Surrogate-model predictions

compound  system  method  result
m-HfO2  substitutional N impurity at the O site paired with a substitutional Li impurity at the Hf site  estimated HSE  E_bind (isolated defects minus complex) for Fermi energy at the conduction band edge -1.05 eV
α-Al2O3  Na interstitial paired with a substitutional B impurity at the Al site  ML-estimated HSE  E_bind (isolated defects minus complex) for neutral defects 1.94 eV